Surrogate-model predictions

monoclinic hafnium oxide, Cd_Hf–C_i pair / ML-predicted hybrid DFT (HSE06) (remark: shallow levels aren't counted) / (−2/−1) level relative to the valence band maximum: 3.7 eV